Machine-learning estimates (not calculations):

ordered La<sub>2</sub>Ta<sub>0.5</sub>Nb<sub>0.5</sub>TiO<sub>6</sub> [#2] / ML-r²SCAN+U / hole mass 3.5 m_e
In<sub>3</sub>CdNi<sub>2</sub>Cl<sub>9</sub> [#12] / ML-r²SCAN+U / hole mass 2.26 m_e
La<sub>2</sub>Zn<sub>2</sub>SbPO<sub>2</sub> [#99] / ML-r2SCAN meta-GGA / hole mass 0.39 m_e
U<sub>4</sub>S<sub>16</sub>Cl<sub>3</sub>F [#2] / ML-r²SCAN+rVV10 / hole mass 11.6 m_e
TlSn<sub>6</sub>B<sub>2</sub>As<sub>3</sub>O<sub>17</sub> [#161] / ML-r2SCAN meta-GGA / hole mass 7.7 m_e
AlV<sub>3</sub>O<sub>9</sub> [#9] / ML-r2SCAN meta-GGA / hole mass 6.1 m_e
La<sub>2</sub>ZnNiO<sub>6</sub> [#14] / ML-r²SCAN+U / hole mass 1.76 m_e
C<sub>8</sub>H<sub>5</sub>ClN<sub>4</sub> [#2] / ML-r²SCAN+rVV10 / hole mass 5.8 m_e
lanthanum pentaphosphide (LaP<sub>5</sub>) [#4] / ML-r2SCAN meta-GGA / hole mass 0.94 m_e
SrCa2Cl6 [P-31m] / ML-r²SCAN+rVV10 / hole mass 2.57 m_e
Li<sub>2</sub>HgS<sub>2</sub> [#139] / ML-r2SCAN meta-GGA / hole mass 1.05 m_e
BaInBi [#156] / an ML model of a calculation of effective masses (r²SCAN on HSE06's structure, without spin-orbit coupling) / mean hole mass 0.181 mₑ
Al<sub>2</sub>(CN<sub>2</sub>)<sub>3</sub> [#167] / ML-r²SCAN+rVV10 / hole mass 1.96 m_e
SrMnZrN3 [P21/m] / ML-r2SCAN meta-GGA / hole mass 1.63 m_e
VCrRuPtO<sub>7</sub> [#2] / ML-r2SCAN meta-GGA / hole mass 2.27 m_e
Y<sub>2</sub>NbGeF<sub>13</sub> [#4] / ML-r2SCAN meta-GGA / hole mass 11.9 m_e